Ni₈Fe₆Nb₇ [P6/m] by ML-DFT (r2SCAN) -> site magnetic moment (max.) 2.45 μB
V₃NaO₈ [P2₁/m] by ML-DFT (r2SCAN) -> vibrational Helmholtz energy A_vib at 50 K 75.0 meV atom⁻¹
Li₈GeO₆ [R-3], T/K = 300 by ML-DFT (r2SCAN) -> lattice thermal conductivity κL for 100 nm grains 4.8 W/(m·K)
MgNi2(PO4)2 [P21/c] by ML-r2SCAN shifted to the HSE06 gap -> threshold energy for direct absorption of 10 per micrometer 5.97 eV